Properties predicted by machine learning (not first-principles results):

Compound & Space group & Case & Theory & Em [eV] \\
\hline
MgSe & F-43m & Mg migration by the vacancy mechanism, charge: 2, path: the easiest & ML-r2SCAN+rVV10 on a learned potential's paths & 0.8 \\
AgAl3As2Se2 & P-4m2 & Ag migration by the interstitial mechanism, charge: 1, path: the easiest & ML-r2SCAN+rVV10 on a learned potential's paths & 0.1 \\
Sr2ScO3Cl & P-421m & Cl migration by the vacancy mechanism, charge: 1, path: the easiest & ML-HSE06 on a learned potential's paths & 1.0 \\
SmAl4C3N & C2/m & Sm_i migration, ion charge: 3, path: the easiest & ML-r2SCAN on a learned potential's paths & 1.5 \\
NbPtIn & F-43m & Nb_i migration, path: the easiest & ML-r2SCAN on a learned potential's paths & 1.5 \\
Be2NiMoO6 & Fm-3m & V_O migration, ion charge: -2, path: the easiest & ML-r2SCAN+U on a learned potential's paths & 1.2 \\
Zn2Ge2AsP3 & C2 & Zn_i migration, ion charge: 2, path: the easiest & ML-HSE06 on a learned potential's paths & 0.4 \\
Li2NiB2 & P4/mbm & Ni migration by the vacancy mechanism, path: the easiest & ML-r2SCAN on a learned potential's paths & 1.9 \\
Y4N2SeS2 & C2/m & V_Y migration, ion charge: 3, path: the easiest & ML-HSE06 on a learned potential's paths & 1.9 \\
BaNiF4 & Cmc21 & Ba migration by the vacancy mechanism, charge: 2, path: the easiest & ML-r2SCAN+U on a learned potential's paths & 1.7 \\
Ba2CuCdO2Se2 & P3m1 & V_Cu migration, path: the easiest & ML-r2SCAN on a learned potential's paths & 0.9 \\
SrNi(SO4)2 & R-3 & Sr migration by the vacancy mechanism, charge: 2, path: the easiest & ML-r2SCAN+U on a learned potential's paths & 3.4 \\
BaDyO3 & R-3 & V_Ba migration, ion charge: 2, path: the easiest & ML-HSE06 on a learned potential's paths & 1.2 \\
Ba24GeSi7O40 & I-4m2 & V_Ge migration, ion charge: 2, path: the easiest & ML-r2SCAN on a learned potential's paths & 2.8 \\
YTe & P63/mmc & Y_i migration, path: the easiest & ML-r2SCAN on a learned potential's paths & 1.0 \\
MgCdTi2O6 & R3 & Cd_i migration, ion charge: 2, path: the easiest & ML-r2SCAN on a learned potential's paths & 0.9 \\